| compound | symmetry | functional | birefringence at 589 nm |
|---|---|---|---|
| Sr5CuO6 | C2/c | ML-r2SCAN shifted to the HSE06 gap | 0.082 |